Machine-learning estimates, not calculations

formula	functional	remark	work of separation [J m-2]
hexagonal CdSe (10-10) on top of Rb₂HgO₂ (110)	ML-predicted r2SCAN+rVV10	-	0.5
SrHg (110) on top of Bi (01-12)	ML-predicted r2SCAN+rVV10	-	1.2
MgTi₂O₅ (001) on top of Mg₂PN₃ (100)	ML-predicted r2SCAN+rVV10	-	1.2
ZrPtGe (001) on top of HfIr₃ (100)	ML-predicted r2SCAN+rVV10	-	4.9
Ni₃P (110) on top of TaRu (101)	ML-predicted r2SCAN+rVV10	-	3.9
AlB₂ (10-12) on top of Mo₃Al₂C (100)	ML-predicted r2SCAN+rVV10	-	3.4
Si (100) on top of K₃AuO (100)	ML-predicted r2SCAN+rVV10	-	1.3
Cmcm CaTi2O4(010) on Pnma SrCaGe(100)	ML-predicted r2SCAN+rVV10	this method failed a lab check: work of separation	1.3